WLa6O12 [R-3, #148] by ML-HSE06 (remark: without LO-TO splitting) → top optical phonon 763 cm-1
InAg2AsSe4 [P1, #1] by ML-r2SCAN and r2SCAN+rVV10 → static permittivity 16.9
Nb2OsC [P63/mmc] by ML-r2SCAN, from the Fermi surface → mean plasma frequency 4.83 eV
TiO1.45N0.36 in contact with silicon by ML-r2SCAN with hybrid band edges (remark: a learned potential made the glass; this method failed a lab check) → electron barrier -0.14 eV
Ca3TeSe2 [Cc] by ML-r2SCAN+rVV10 → hole mass 2.25 m_e
Ti3La4O8S4 [C2, #5] by ML-r²SCAN → mean electron mass 1.85 m_e
a-Si–Hf–O (17.3 at.% Si, 16 at.% Hf and 66.7 at.% O) by ML-r2SCAN+rVV10 (remark: a learned potential made the glass) → Young's modulus 88 GPa
amorphous Sb85Ga9Al3In3 oxide by ML-r²SCAN (remark: a learned potential made the glass) → static dielectric constant 14.4
TaBi7Si8O28 [P1, #1] by ML-r2SCANh → estimated band gap 1.54 eV
WGaLaO6 [P2/c, #13] by ML-r2SCAN+rVV10 → mean electron mass 2.03 m_e
indium monophosphide (InP) [F-43m, #216], Gd-for-In substitution (Gd_In) by an ML model of the study of a defect (r2SCAN+rVV10, against HSE06's band edges) (remark: further charges may be stable) → defect's formation energy in mid-gap, under the growth that favours it 1.62 eV
Al20Se19 [I4/m], (110) surface by ML-r2SCAN+rVV10 → surface energy 0.32 J/m2
a-ScNSe (atomic ratio Sc:N:Se = 48:23:29) by ML-r²SCAN (remark: a learned potential made the glass) → static dielectric constant 19.1
Fe5Na3O9 [P-43m, #215] by ML-r2SCAN+U → mean linear thermal expansion at 300 K 7.1 ppm/K
single-layer tin selenide/niobium disulfide by ML-r2SCAN+rVV10 with HSE06 band edges (remark: this method failed a lab check) → electron barrier 1.55 eV
a-Hf–Si–Al–O (13.3 at.% Hf, 11.9 at.% Si, 9.8 at.% Al and 65 at.% O) by ML-r²SCAN (remark: a learned potential made the glass) → static dielectric constant 9.7
Sn5Cu2Sc6O21 [C2, #5] by ML-r2SCAN+rVV10 → estimated band gap 1.13 eV
film of cubic rubidium fluoride (100) on rhombohedral KNdS2(10-14) by ML-r2SCAN+rVV10 (remark: this method failed a lab check) → work of separation 0.52 J/m²
CuTa3O8 [Pmma] by ML-r²SCAN → shear modulus 63 GPa
SiGe7 [P-43m, #215], one germanium and one silicon atom with their lattice sites swapped, charge: 0 by ML-r²SCAN → energy to exchange two nearby atoms -0.09 eV
film of hexagonal tungsten carbide (10-10) on cubic strontium titanate (100) by ML-r2SCAN+rVV10 (remark: this method failed a lab check) → work of separation 1.19 J/m²
Ni8Fe [I4/mmm, #139], (1 1 6) slab by ML-r²SCAN → adsorption energy of H by r2SCAN -0.66 eV
a-Zr–P–O (26.2 at.% Zr, 6.1 at.% P and 67.7 at.% O) by ML-r²SCAN (remark: a learned potential made the glass) → static dielectric constant 18.3
crystalline Ta3Pd/alumina stack by ML-r²SCAN (remark: a learned potential made the glass; this method failed a lab check) → effective work function 4.09 eV